Estimates, from a fitted model

Columns: ML-estimated band gap [electron volts]; ML-estimated bulk modulus [GPa]; ML-estimated atomic volume Ω [Å³/atom]
scandium bismuth oxide Sc0.29Bi1.71O3: 3.0, 69, 15.73
In0.9Ga0.1Sb: 0.24, 48.0, 33.6
CaNa2Se4Sn: 2.4, 27.0, 26.2
Cs3Sb2I8.2Br0.8: 1.9, 12.7, 45.2
Co0.7Fe0.3Cr2O4: 2.6, 200, 10.38
HgH2IN3C2O (Pbcn, No. 60): 3.2, 14.4, 15.74
SnSe0.1S1.9: 2.1, 30.7, 23.0
Cs3PW2.9Mo0.1O13: 3.2, 56, 16.59
Mg2GaAgSe4: 2.4, 53, 25.2
yttrium silver tin selenide Y3AgSnSe7: 1.7, 56, 24.5
Bi3.2As0.8Se3: 0.40, 45.6, 28.5
Rb0.96Cs0.04YGeSe4: 2.2, 22.5, 29.7
PSbTe: 0.74, 37.1, 27.0
potassium sodium lanthanum sulfide K0.06Na0.94LaS2: 3.5, 42.0, 25.4
CuSbPbS1.24Se1.76: 1.0, 35.1, 24.3
potassium manganese silver phosphide K3MnAgP2: 1.2, 23.1, 27.9
thulium erbium chromium oxide Tm0.95Er0.05CrO3: 3.2, 202, 10.80
MgGa2Se2S2: 2.9, 42.0, 22.8
Tl2SeBr6: 2.0, 19.3, 31.3
Ba5P2.4Nb1.6O15: 4.1, 63, 15.80
aluminum indium silver oxide Al4InAgO8: 4.3, 171, 11.15
Tl2S0.2Se0.8: 0.56, 18.0, 30.6
ScNaSiO4: 6.1, 110, 11.79
AuBa2SbS5: 1.9, 37.9, 26.8